Estimated by a model fitted to DFT

{"compound": "alpha-quartz silica", "system": "complex of a calcium substitutional on silicon and sodium at an interstitial site", "method": "estimated DFT-HSE06", "remark": "shallow levels aren't counted", "E_CBM - E(2+/+) [eV]": 7.45}
{"compound": "calcium fluoride", "space_group": "Fm-3m, cubic", "system": "diffusion of interstitial chromium, fluorite-type, charge state +1", "method": "ML-estimated DFT-r2SCAN", "migration barrier [eV]": 1.72}
{"compound": "alumina", "space_group": "R-3c, rhombohedral", "system": "diffusion of interstitial nitrogen, corundum, charge state -1", "method": "ML-DFT-r2SCAN", "migration barrier [eV]": 1.94}
{"compound": "monoclinic ZrO2", "space_group": "P21/c", "system": "Sb on Zr's site next to W on Zr's site", "method": "ML-predicted DFT-HSE06", "remark": "shallow levels aren't counted", "E(-/2-) - E_VBM [eV]": 4.99}
{"compound": "baddeleyite-type hafnium oxide", "system": "complex of a tungsten substitutional on hafnium and a tungsten substitutional on hafnium", "method": "ML-predicted DFT-HSE06", "binding energy for W_Hf[0] + W_Hf[0] → (W_Hf-W_Hf)[0] (isolated defects minus complex) [eV]": 0.17}
{"compound": "bixbyite indium oxide", "system": "complex of a hafnium substitutional on indium and a sodium substitutional on indium", "method": "ML-predicted DFT-HSE06", "remark": "shallow levels aren't counted", "E(+/0) - E_VBM [eV]": 0.42}
{"compound": "NiSi", "space_group": "Pnma", "system": "Ge migration by the vacancy mechanism, orthorhombic, on Ni's site, paired with a vacancy of Ni", "method": "ML-estimated DFT-r2SCAN", "migration barrier [eV]": 2.37}
{"compound": "silicon carbide", "space_group": "P6_3mc, hexagonal", "system": "vacancy-mediated manganese diffusion on the carbon sublattice, 4H, charge state +3", "method": "ML-predicted DFT-r2SCAN", "migration barrier [eV]": 5.29}